Within ML-r2SCAN, an amorphous SiO2/HfO2 stack with an oxide layer whose cations are 75% calcium and 25% holmium (remark: a learned potential made the glass; this method failed a lab check; the HfO2 is largely crystalline) is found to have a ΔVt of -0.759 V.
Gd2GeOsPt [No. 38] was studied in ML-r2SCAN, where its electrical resistivity at 300 K equals 65 micro-ohm cm.
Within ML-HSE06, PbSn4Cu2In3Ba6 [No. 8] is found to have a predicted band gap of 0.00 eV.
Ra2BO3Br [No. 164] was studied in ML-r2SCAN, where its electronic contribution to the dielectric constant equals 3.07.
Within ML-HSE06, Ca2NCl [No. 166] is found to have a predicted band gap of 3.42 eV.
the diamond(110)/LaGa2 interface was studied in ML-r2SCAN with HSE06 band edges (remark: this method failed a lab check), where its φBn equals 4.08 eV.
Within ML-r2SCAN, the (011) surface of BaI2Au [Pmmn] is found to have a surface energy σ of 0.15 J/m^2.
Within ML-HSE06 + spin-orbit coupling, the Al0.1875Ga0.8125As0.25Sb0.75/InxAl1−xAs (x = 0.25) interface, coherently strained to (001)-oriented InP (remark: this method failed a lab check) is found to have a barrier height for holes going from Al0.1875Ga0.8125As0.25Sb0.75 to In0.25Al0.75As of 0.92 eV.
Within ML-r2SCAN, Pd3Zn on top of HfO2, with 4.5 O/nm² at the interface (remark: a learned potential made the glass) is found to have an unrelaxed W_sep of 2.61 J/m^2.
Hg4Sr4Na3Ge(10-1) surface [No. 8] was studied in ML-r2SCAN, where its surface energy σ equals 0.41 J/m^2.
Within ML-r2SCAN+D3, amorphous Ge14Se86 (remark: a learned potential made the glass) is found to have a ΔEf of -0.03 eV/atom.
amorphous Mn50Se44S6 was studied in ML-r2SCAN (remark: a learned potential made the glass), where its static dielectric constant ε0 equals 14.1.
Within an ML model of a learned potential, (SiO2)0.71(TiO2)0.29 glass is found to have a volumetric mass density of 2.52 g/cm³.
R-3c Ga2O3(0001)/P63/mmc Mo2GaC(0001) was studied in ML-r2SCAN+rVV10 (remark: this method failed a lab check), where its work of separation equals 2.48 J/m^2.
HfS2 monolayer on a Ni(110) electrode was studied in ML-r2SCAN+rVV10, where its unrelaxed work of adhesion equals 1.80 J/m^2.
P42/mbc SeO2(100) covered by R-3m Ba3Nb2O8(01-12) was studied in ML-r2SCAN+rVV10 with HSE06 band edges, where its barrier height for holes going from Ba3Nb2O8 to SeO2 equals 1.47 eV.
Within an ML model of a dielectric-dependent hybrid + spin-orbit coupling, the AgNbO3/SrZrxTi1−xO3 (x = 0.25) interface, coherently strained to (001)-oriented GdScO3 (remark: this method failed a lab check) is found to have a barrier height for holes going from AgNbO3 to SrZr0.25Ti0.75O3 of 0.80 eV.
Within ML-r2SCAN, Rh and Zr on each other's sites in ZrRhGa [Pnma] (charge: 0) is found to have a defect formation energy E_form of a closely spaced antisite pair of 2.30 eV.
C16H11Cl4CsO6 [No. 2] was studied in ML-r2SCAN+rVV10, where its ΔHf equals -0.42 eV/atom.
Within ML-r2SCAN, TiNbRhAu [P4mm] is found to have a predicted band gap of 0.00 eV.
Within ML-r2SCAN+rVV10 with HSE06 band edges, P-3m1 CaMg2As2(0001) covered by Fm-3m RbBr(110) is found to have a barrier height for holes going from RbBr to CaMg2As2 of -3.65 eV.
Within ML-HSE06, BeSi4O9 [Ccc2] is found to have a predicted band gap of 7.47 eV.
Within ML-r2SCAN+U+rVV10, Fe2Mg2K2Cs4Ge2Cl19 [No. 225] is found to have an effective mass of holes of 2.38 m0.
Within ML-r2SCAN, Zr3Cd on top of HfO2 (remark: a learned potential made the glass; this method failed a lab check) is found to have an effective work function (EWF) of 3.50 eV.